- Li2ZnTiO4 [Pmn2_1, No. 31]: ML-HSE predicted band gap 5.89 eV